{"compound": "monoclinic BiVO4 (bismuth vanadium tetraoxide)", "space_group": "P2/c", "system": "Vac_V", "method": "ML-r²SCAN with HSE06 band edges", "remark": "further charges may be stable", "(-1/0) thermodynamic transition level above the valence band edge [eV]": 1.03}
{"compound": "Ta2C(10-10) (P-3m1)/SrAs(10-10) (P-62m) Schottky contact", "method": "ML-r²SCAN+rVV10 with HSE06 band edges", "remark": "this method failed a lab check", "n-type Schottky barrier height [eV]": -0.05}
{"compound": "orthorhombic GaF3 (gallium(III) fluoride)", "space_group": "P222_1", "method": "ML-r2SCAN", "ε_elec from r2SCAN": 2.25}
{"compound": "P4/nmm WO3(001) on P63mc ZnO(11-20)", "method": "ML-r²SCAN+rVV10 with HSE06 band edges", "valence-band edge of WO3 above that of ZnO [eV]": -1.50}